Surrogate-model predictions for real and hypothetical materials (not simulated directly):

When R-3m Bi4Te3(10-14) on C2/c Nb2O5(111) is calculated with ML-r2SCAN+rVV10 with HSE06 band edges, the valence band step from the substrate to the film is 3.56 eV.